Surrogate-model predictions

With surrogate r2SCAN+rVV10, we obtain for indium monosulfide (010) [Pnnm] covered by sodium oxide (110) [Fm-3m] a work per unit area to separate the interface into two free surfaces of 1.06 J/m^2.
With surrogate r2SCAN+rVV10, we obtain for FeCo(110) [Pm-3m] covered by Sc5Si3(0001) [P63/mcm] a work per unit area to separate the interface into two free surfaces of 3.53 J/m^2.
With surrogate r2SCAN+rVV10, we obtain for yttrium fluorosulfide (0001) [P63/mmc] covered by cesium hexachloroplatinate (111) [Fm-3m] a work per unit area to separate the interface into two free surfaces of 0.36 J/m^2.
With surrogate r2SCAN+rVV10, we obtain for zirconium dodecaboride (111) [Fm-3m] covered by tantalum(111) [Im-3m] a work per unit area to separate the interface into two free surfaces of 5.72 J/m^2.
With surrogate r2SCAN+rVV10, we obtain for ZrRh3(100) [Pm-3m] covered by molybdenum disilicide (001) [I4/mmm] a work per unit area to separate the interface into two free surfaces of 5.4 J/m^2.
Calculations on Ta(110) on La-ended La2SiO5(010) (X1 oxyorthosilicate structure) with surrogate r2SCAN+rVV10 (remark: this method failed a lab check: a work of adhesion's change between two substrates) yield a reversible work per unit area to separate the interface into two free surfaces of 1.75 J/m^2.
With surrogate r2SCAN+rVV10, we obtain for vanadium monoboride (010) [Cmcm] covered by chromium aluminum carbide (10-10) [P63/mmc] a work per unit area to separate the interface into two free surfaces of 4.11 J/m^2.
With surrogate r2SCAN+rVV10, we obtain for P63/mmc MoSe2(0001) on Fm-3m Ar(100) a work per unit area to separate the interface into two free surfaces of 0.15 J/m^2.
With surrogate r2SCAN+rVV10, we obtain for NiMnSb(111) [F-43m] covered by YNi2(110) [Fd-3m] a work per unit area to separate the interface into two free surfaces of 3.55 J/m^2.
With surrogate r2SCAN+rVV10, we obtain for lead selenide (100) [Fm-3m] covered by Ta2Ni(211) [I4/mcm] (remark: this method failed a lab check: work of separation) a work per unit area to separate the interface into two free surfaces of 2.4 J/m^2.
Calculations on barium stannate (100) [Pm-3m] covered by nickel(110) [Fm-3m] with surrogate r2SCAN+rVV10 (remark: this method failed a lab check: work of separation) yield a work per unit area to separate the interface into two free surfaces of 2.11 J/m^2.
With surrogate r2SCAN+rVV10, we obtain for I4/mcm Nb5Si3(101) on Fm-3m Rb2Se(111) (remark: this method failed a lab check: work of separation) a work per unit area to separate the interface into two free surfaces of 0.82 J/m^2.
Calculations on P-3m1 Ta2C(10-10) on Pna21 ZnSiN2(100) with surrogate r2SCAN+rVV10 (remark: this method failed a lab check: work of separation) yield a work per unit area to separate the interface into two free surfaces of 4.36 J/m^2.
With surrogate r2SCAN+rVV10, we obtain for copper vanadium selenide (110) [P-43m] covered by gallium phosphide (110) [F-43m] a work per unit area to separate the interface into two free surfaces of 0.9 J/m^2.
With surrogate r2SCAN+rVV10, we obtain for gadolinium niobate (010) [C2/c] covered by Bi4Se3(0001) [R-3m] (remark: this method failed a lab check: work of separation) a work per unit area to separate the interface into two free surfaces of 0.3 J/m^2.
Calculations on cuprous oxide (111) [Pn-3m] covered by potassium antimonide (0001) [P63/mmc] with surrogate r2SCAN+rVV10 yield a work per unit area to separate the interface into two free surfaces of 1.19 J/m^2.
Calculations on platinum tetrafluoride (100) [Fdd2] covered by palladium(100) [Fm-3m] with surrogate r2SCAN+rVV10 (remark: this method failed a lab check: work of separation) yield a work per unit area to separate the interface into two free surfaces of 1.42 J/m^2.
Calculations on hafnium disilicide (010) [Cmcm] covered by tungsten(111) [Pm-3n] with surrogate r2SCAN+rVV10 yield a work per unit area to separate the interface into two free surfaces of 4.91 J/m^2.
With surrogate r2SCAN+rVV10, we obtain for GST(0001) [P-3m1] covered by Y3TaO7(110) [C2221] a work per unit area to separate the interface into two free surfaces of 0.38 J/m^2.
With surrogate r2SCAN+rVV10, we obtain for dysprosium oxytelluride (102) [I4/mmm] covered by silicon ditelluride (01-11) [P-3m1] (remark: this method failed a lab check: work of separation) a work per unit area to separate the interface into two free surfaces of 0.55 J/m^2.
With surrogate r2SCAN+rVV10, we obtain for AgScO2(01-12) [R-3m] covered by PaIr3(100) [Pm-3m] (remark: this method failed a lab check: work of separation) a work per unit area to separate the interface into two free surfaces of 2.17 J/m^2.
With surrogate r2SCAN+rVV10, we obtain for cadmium diphosphide (100) [Pna21] covered by indium monotelluride (111) [Fm-3m] (remark: this method failed a lab check: work of separation) a work per unit area to separate the interface into two free surfaces of 0.67 J/m^2.
With surrogate r2SCAN+rVV10, we obtain for calcium(111) on a spinel-structured zinc aluminate (001) substrate (remark: this method failed a lab check: a work of adhesion's change between two substrates) a reversible work per unit area to separate the interface into two free surfaces of 1.62 J/m^2.
With surrogate r2SCAN+rVV10, we obtain for Ti2InN(0001) [P63/mmc] covered by lutetium(0001) [P63/mmc] a work per unit area to separate the interface into two free surfaces of 3.3 J/m^2.